Within ML-r2SCAN+rVV10, Fm-3m Co(100) on Fm-3m MgO(100) (remark: this method failed a lab check) is found to have a work of separation of 0.97 J/m^2. the cubic TiW(110) [bcc (110)]/cubic Si(111) interface was studied in ML-r2SCAN+rVV10 (remark: this method failed a lab check), where its work of separation equals 3.89 J/m^2. Within ML-r2SCAN+rVV10, Pmmn CuTe(001) on P63/mmc MoTe2(0001) (remark: this method failed a lab check) is found to have a work of separation of 0.30 J/m^2. the face-centered cubic Au(100)/tetragonal AgInSe2(110) interface was studied in ML-r2SCAN+rVV10 (remark: this method failed a lab check), where its work of separation equals 1.13 J/m^2. the monoclinic HfO2(10-1)/orthorhombic Sr3As4(110) interface was studied in ML-r2SCAN+rVV10 (remark: this method failed a lab check), where its work of separation equals 1.13 J/m^2. the kesterite-type Cu2ZnSnS4(100)/cubic antiperovskite Ca3PN(100) interface was studied in ML-r2SCAN+rVV10 (remark: this method failed a lab check), where its work of separation equals 1.65 J/m^2. Within ML-r2SCAN+rVV10, the orthorhombic NbB(010)/triclinic Fe3Al2Si3(001) interface (remark: this method failed a lab check) is found to have a work of separation of 4.76 J/m^2. C2/m NbSb2(20-1) on F-43m SiGe(110) was studied in ML-r2SCAN+rVV10 (remark: this method failed a lab check), where its work of separation equals 1.48 J/m^2. Within ML-r2SCAN+rVV10, the hexagonal SrIn2P2(0001)/tetragonal PtS(100) interface (remark: this method failed a lab check) is found to have a work of separation of 2.11 J/m^2. Within ML-r2SCAN+rVV10, C2/m TaAs2(100) on Pbam Ca2SnO4(010) (remark: this method failed a lab check) is found to have a work of separation of 1.92 J/m^2. Within ML-r2SCAN+rVV10, the tetragonal MgF2(101)/M'-type GdTaO4(010) interface (remark: this method failed a lab check) is found to have a work of separation of 1.21 J/m^2. the tetragonal LaOCl(001)/cubic CdS(110) interface, lattice match 2 was studied in ML-r2SCAN+rVV10 (remark: this method failed a lab check), where its work of separation equals 0.31 J/m^2.